Compound & Symmetry & Theory & Clamped-ion dielectric permittivity ε(∞) \\
\hline
CuNaMo$_2$O$_8$ & No. 15 & ML-HSE06 & 4.41 \\